Rough figures, taken from calculations and perturbed at random.

For the conduction band step from Mo0.75W0.25S2 to AlOCl of AlOCl on Mo0.75W0.25S2, approximate r²SCAN+rVV10 with HSE06 band edges yields about 2.60 eV.
If approximate hybrid DFT (HSE06) is used for a defect pair of a Hf-on-Ge substitution and a N-on-O substitution in alpha-quartz germanium oxide, the resulting binding energy for (Hf_Ge-N_O)^+ from Hf_Ge^0 + N_O^+ (positive means attraction) is about 0.23 eV.
Within the approximate DFT (r2SCAN) approximation, the energy on the substitutional site in the first atomic layer of Ge relative to the main interface site for aluminum replacing germanium or silicon at the interface of Si0.5Ge0.5 grown on (001)-oriented germanium (1.55×10¹⁴ per cm²) (remark: the alloy is an ordered stand-in) takes the value 0.08 eV.
For a system consisting of a defect pair of a B-on-Si substitution and a Mg-on-Si substitution in 4H-carborundum (P63mc) (remark: B_Si–Mg_Si can rearrange into a lower defect), the approximate DFT (r2SCAN) ε(0/-) − E_v is 0.2 eV.
We report the approximate DFT (r2SCAN) unrelaxed interfacial separation energy per unit area for a crystalline CdW/Al2O3 stack, with 7 interfacial O atoms per nm² (remark: a learned potential made the glass) as about 1.93 J/m2.
Within the approximate dielectric-dependent hybrid + spin-orbit coupling approximation, the valence band step from Ba0.5Ca0.5HfO3 to SrSnO3 for the SrSnO3/BaxCa1−xHfO3 (x = 0.5) heterojunction, (001) orientation, at the in-plane lattice constant of SrSnO3 takes the value about 0.00 eV.
